Approximate values from a learned model for materials that may not exist (not calculations)

ML-r2SCAN+rVV10 gives Sn8PTe4S3 [R-3m, no. 166] an intraband plasma frequency of 3.1 eV. ML-DFT-r2SCAN gives V2RhPt3 [Pmm2, no. 25] an intraband plasma frequency of 3.8 eV. ML-r2SCAN, from the Fermi surface gives Y2ScTe4 [C2/m, no. 12] an average Drude plasma frequency of 2.0 eV. ML-r2SCAN+rVV10 predicts that Ba3PdSe4 [Pmmm] has an intraband plasma frequency of 1.4 eV. ML-r2SCAN+rVV10 gives Gd5As4S [Immm, no. 71] an intraband plasma frequency of 3.1 eV. ML-DFT-r2SCAN predicts that In7GaSn8Au2 [I41/amd] has an intraband plasma frequency of 5.2 eV. ML-DFT-r2SCAN predicts that Ba56Mg7TaNbIn14 [P31m] has an intraband plasma frequency of 0.8 eV. ML-DFT-r2SCAN predicts that Sc2Ta2FeCoRu2 [Cmmm, no. 65] has an intraband plasma frequency of 3.6 eV.